Estimates for ideal, clean interfaces

{"formula": "cubic Ir(110) on top of orthorhombic Ag2BaSnS4(001)", "xc": "surrogate r2SCAN+rVV10", "remark": "this method failed a lab check: work of separation", "interface separation energy [J m-2]": 2.21}
{"formula": "cubic V3Si(100) on top of tetragonal TaTe4(100)", "xc": "surrogate r2SCAN+rVV10", "interface separation energy [J m-2]": 2.45}
{"formula": "rhombohedral PdCoO2(0001) on top of rhombohedral Sr2NI(10-14)", "xc": "surrogate r2SCAN+rVV10", "remark": "this method failed a lab check: work of separation", "interface separation energy [J m-2]": 1.96}
{"formula": "Pt(111) in contact with rock salt-type LiF(001)", "xc": "surrogate r2SCAN+rVV10", "remark": "this method failed a lab check: a work of adhesion's change between two substrates", "work of interfacial separation per unit area [J m-2]": 0.51}
{"formula": "Ru(0001) in contact with bismite-type Bi2O3(010)", "xc": "surrogate r2SCAN+rVV10", "remark": "this method failed a lab check: a work of adhesion's change between two substrates", "work of interfacial separation per unit area [J m-2]": 1.17}
{"formula": "monoclinic HfTe3(001) on top of hexagonal BaAg5(0001)", "xc": "surrogate r2SCAN+rVV10", "interface separation energy [J m-2]": 1.08}
{"formula": "hexagonal Zr(10-10) on top of hexagonal Be(0001)", "xc": "surrogate r2SCAN+rVV10", "interface separation energy [J m-2]": 3.52}
{"formula": "Pbcn FeAl3Si2(001) on Pmna PdP2O6(010)", "xc": "surrogate r2SCAN+rVV10", "remark": "this method failed a lab check: work of separation", "interface separation energy [J m-2]": 1.53}